# Predictions of a model fitted to DFT for known or invented materials (not calculations)

C6Li3B3F9K3 (space group P-1, #2), (001)-oriented surface, from the bulk band edges by ML-HSE => ionization energy 6.28 eV